# Estimates from a network trained on simulations for known or invented materials (not simulated directly)

We ran ML-r2SCAN on Mg₂V₅ [C2/m] and found that its plasma frequency is 2.26 eV.
We ran ML-r2SCAN on Al₃GaZr₃ [C2/m] and found that its plasma frequency is 2.52 eV.
When CuSc₂ZnZr₂ [Cmmm] is calculated with ML-r2SCAN, the plasma frequency is 2.89 eV.
We ran ML-r2SCAN on AgGa₄PdY₂ [Amm2] and found that its plasma frequency is 3.34 eV.
When NiRu₂Zn [P4₂nm] is calculated with ML-r2SCAN, the plasma frequency is 3.96 eV.
When Hf₃Ir₄Ni₂S₃Zn₂ [P6̄2m] is calculated with ML-r2SCAN, the plasma frequency is 2.63 eV.
When Ga₂RhTi₈ [P3m1] is calculated with ML-r2SCAN, the plasma frequency is 1.51 eV.
We ran ML-r2SCAN on BaCa3Zn3 [R-3m] and found that its plasma frequency is 2.48 eV.
We ran ML-r2SCAN on Ir₂₁Pd₃Ru₃₂ [P6₃/mcm] and found that its plasma frequency is 4.84 eV.
We ran ML-r2SCAN on Au₄Cu₅MnNi₆Zn₆ [P1] and found that its plasma frequency is 4.60 eV.
When LaInSb2 [P21/m] is calculated with ML-r²SCAN+rVV10, the plasma frequency is 2.42 eV.
When Cr₁₂FeGa [Pmma] is calculated with ML-r2SCAN, the plasma frequency is 1.81 eV.
We ran ML-r²SCAN+rVV10 on Sr5Mg2Bi5 [C2/m] and found that its plasma frequency is 1.71 eV.
We ran ML-r2SCAN on Mn₂TiV [Fm3̄m] and found that its plasma frequency is 4.81 eV.
When GaInO₂Sc [R3̄m] is calculated with ML-r2SCAN, the plasma frequency is 5.09 eV.
When Co₂InLa₅ [Immm] is calculated with ML-r2SCAN, the plasma frequency is 2.54 eV.
When Cr₉FeMn₂V₃ [P1̄] is calculated with ML-r2SCAN, the plasma frequency is 2.60 eV.
When Co₄CrPdPt₄Zn [P6₃mc] is calculated with ML-r2SCAN, the plasma frequency is 3.82 eV.
When Ca₂O₅Pd₂ [Pbam] is calculated with ML-r2SCAN, the plasma frequency is 1.80 eV.
We ran ML-r2SCAN on Ga₄NiPt₃Sn₂ [P4̄m2] and found that its plasma frequency is 5.46 eV.
When MgZr4Au5 [P4/mmm] is calculated with ML-r2SCAN, the plasma frequency is 5.17 eV.
When GeNiY₂ [P2₁/m] is calculated with ML-r2SCAN, the plasma frequency is 2.05 eV.
We ran ML-r2SCAN on GaGe2In5 [Immm] and found that its plasma frequency is 7.18 eV.
We ran ML-r2SCAN on Pd6PtAu5 [Cmmm] and found that its plasma frequency is 5.13 eV.
We ran ML-r2SCAN on PtSi₂SnSr [I4mm] and found that its plasma frequency is 4.83 eV.
When Ni₇P₄Pr₂ [P4̄m2] is calculated with ML-r2SCAN, the plasma frequency is 2.59 eV.
When InMg₆Rh₅ [Immm] is calculated with ML-r2SCAN, the plasma frequency is 4.34 eV.
When Pd₅Pt₆Zr [Cmmm] is calculated with ML-r2SCAN, the plasma frequency is 4.69 eV.
When Al₂GeTa [I4/mmm] is calculated with ML-r2SCAN, the plasma frequency is 5.23 eV.
We ran ML-r²SCAN, from the Fermi surface on CrTe₂ [Pnma] and found that its mean plasma frequency is 2.95 eV.
We ran ML-r2SCAN on AlPdTi [P6₃/mmc] and found that its plasma frequency is 3.83 eV.
We ran ML-r2SCAN on Cu₂GaIn [F4̄3m] and found that its plasma energy in r2SCAN is 8.17 eV.